# ML estimates for materials that may not exist

compound & symmetry & theory & Drude plasma frequency [eV] \\
\hline
Y$_3$RhCu$_2$ & P$\bar{3}$m1 & ML-r2SCAN & 4.7 \\
Pr8Cu3NiGe8 & P-3m1 & ML-r2SCAN & 2.0 \\